Machine-learning estimates, not calculations

Crystal & Functional & Remark & Work per unit area to separate the interface into two free surfaces [J m-2] \\
\hline
P42/mnm MoO2(001) on P-4m2 Si3Ge(110) [diamond structure (100)] & ML-r²SCAN+rVV10 & this method failed a lab check: work of separation & 1.84 \\